Surrogate-model predictions

A nearest-neighbor pair of P replacing an In atom and a Cl atom occupying a P site in zinc-blende InP was studied in ML-HSE06, where its binding energy (positive if they attract) (Cl_P(+2) + P_In(0) → Cl_P–P_In(+2)) equals 1.42 eV.
The In_La-Li_La pair in hexagonal La2O3 (P-3m1) was studied in ML-HSE06, where its association energy for In_La(0) + Li_La(0) → In_La–Li_La(0) equals 0.47 eV.
The N_O-Na_i pair in crystalline InGaZnO4, with Ga and Zn ordered in rows was studied in surrogate HSE06, where its binding energy of the neutral pair equals 1.42 eV.
Within estimated HSE06, the nearest-neighbour configuration of a single La atom replacing Ga and one C atom in place of a host N atom in wurtzite GaN is found to have a binding energy of the complex formed via C_N(+1) + La_Ga(+1) + h⁺ → C_N–La_Ga(+3) of 1.32 eV.
F replacing C neighboring a vanadium interstitial in 4H-silicon carbide was studied in surrogate HSE, where its binding energy (positive if they attract) (between neutral defects) equals 2.8 eV.
Mn on the Al sublattice as a nearest neighbour of a single C atom replacing N in wurtzite AlN (P63mc) was studied in ML-predicted HSE06, where its binding energy for C_N(+3) + Mn_Al(+2) → C_N–Mn_Al(+5) equals 0.26 eV.
Within ML-estimated HSE06, the B_Si-Mn_i complex in SiGe, ordered as zinc blende (the real alloy is random) is found to have a binding energy for all-neutral constituents of 1.4 eV.
Within surrogate HSE06, the 1NN complex of interstitial Be with substitutional B on the Si site in alpha-quartz SiO2 is found to have a binding energy (positive if they attract) (B_Si(-1) + Be_i(+2) → B_Si–Be_i(+1)) of 3.53 eV.
Within ML-predicted HSE06, Sc substituting for Hf adjacent to a single Si atom replacing Hf in monoclinic HfO2 is found to have a binding energy (positive if they attract) (between neutral defects) of 0.68 eV.
The Ge_Zr-Na_i pair in HfZrO4 (Pc) (an ordered alloy) was studied in ML-estimated HSE06, where its neutral complex dissociation energy equals 1.45 eV.
Al on Ga's site next to interstitial vanadium (V, which isn't a vacancy) in β-Ga2O3 (C2/m) was studied in estimated HSE06, where its pair binding energy (Fermi level at the host's own trapped hole's level, positive means attraction) equals 0.02 eV.
Mg on C's site next to vanadium (V, which isn't a vacancy) on C's site in C (Fd-3m) was studied in ML-HSE06, where its pairing energy ((Mg_C–vanadium_C)′ from Mg_C′ + vanadium_C×, positive = bound) equals 4.29 eV.
Within ML-predicted HSE06, Ga on O's site next to Nb on Al's site in rhombohedral LaAlO3 (R-3c) is found to have a binding energy for all-neutral constituents of 2.5 eV.
The Be-on-Mg substitution with a vacancy left by a missing O atom as its nearest neighbour in periclase (MgO) was studied in estimated HSE06, where its binding energy (positive if they attract) (Be_Mg(0) + v_O(0) → Be_Mg–v_O(0)) equals 0.21 eV.
A nearest-neighbor pair of an extra, interstitial Cl atom and a Cl_Ge substitution in germanium was studied in ML-predicted HSE06, where its equilibrium binding energy at the conduction band's bottom equals 2.01 eV.
Within ML-predicted HSE06, Ba at a Zr site next to La in place of one Zr atom in monoclinic ZrO2 is found to have a binding energy (positive if they attract) (Ba_Zr(0) + La_Zr(-1) → Ba_Zr–La_Zr(-1)) of 0.48 eV.